A fitted model's guesses for materials that may not exist (not simulated directly).

We ran ML-r²SCAN on ScVPb9O16 in I-4 and found that its m* of holes parallel to the (001) plane is 5.6 m0.